Estimates, from a fitted model

# ML-estimated fundamental gap [eV]; ML-estimated incompressibility [GPa]; ML-estimated thermal conductivity λ [W/(cm K)]; ML-estimated shear modulus G [gigapascals]
BaCo₂O₄, 1.22 98 0.039 37.2
BaSe₀.₉₅S₀.₀₅, 3.41 41.7 0.036 23.4
Cu₂.₁Zn₁.₀₀₉₈Mg₀.₀₁₀₂Hg₀.₇₇Si₀.₂Se₄, 0.98 65 0.013 23.9
Al₀.₆₇Ga₁.₃₃O₃, 5.68 200 0.09 100
LaMnV0.2As0.8O, 0.72 79 0.037 41.0
SrAgP0.85Ge0.15, 1.12 59 0.014 34.5
RbSrC₀.₉Si₀.₁O₃F (P6̄m2, #187), 6.44 50 0.014 23.5
RbPr₀.₉₅La₀.₀₅Te₂ (R3̄m, #166), 2.20 27.1 0.013 16.2
Ag₃As₃Cd₃Mo₂O₁₈, 2.91 70 0.014 25.2
Ti0.942Ta0.058O2, 3.32 200 0.052 91
Se₅SnY₂, 0.85 67 0.011 29.7
Cu₃Se₃TeV, 1.02 38.5 0.023 22.2
TiCo₀.₅Ni₀.₅O₃, 2.26 179 0.036 76
Cs₂.₉₅Rb₀.₀₅Sb, 1.43 12.5 0.0043 5.5
MgSiP₁.₉₇In₀.₀₃, 2.23 81 0.14 34.4
Hg₆O₇Rb₂, 2.29 43.9 0.013 15.2
Sc₀.₄Y₁.₆O₃, 5.76 155 0.079 70
K₂Nb₄O₁₉Se₄, 3.61 41.3 0.017 28.0
Br₅.₈Cl₀.₂Pb₄Se, 2.61 23.9 0.0035 10.0
EuTi0.1CdSn0.9S4, 2.13 45.4 0.011 20.0
H₀.₃Li₀.₇ScS₃O₈, 5.13 25.1 0.021 15.7
Ca₂CdO₆W, 3.47 137 0.024 62
CaNbO₆RbSr₂, 4.25 86 0.014 49.9
Eu₃Li₂Se₈Si₂, 2.18 38.1 0.013 19.3